Estimated by a model fitted to DFT

F-43m ZnSe(100) on R3m MoS2(0001)
functional: ML-r²SCAN+rVV10
W<sub>sep</sub>: 0.31 J m⁻²

tetragonal MoO<sub>2</sub>(101)/hcp Os(0001) junction
functional: ML-r²SCAN+rVV10
W<sub>sep</sub>: 3.3 J m⁻²

CuPd(110) on Sc-ended aluminium diboride-structured ScB<sub>2</sub>(11−21)
functional: ML-r²SCAN+rVV10
remark: this method has passed no lab check, and failed one on pairs that react
W<sub>sep</sub>: 2.93 J m⁻²

tetragonal CsAuCl<sub>3</sub>(001)/ferroelectric orthorhombic ZrO<sub>2</sub>(100) junction
functional: ML-r²SCAN+rVV10
W<sub>sep</sub>: 0.23 J m⁻²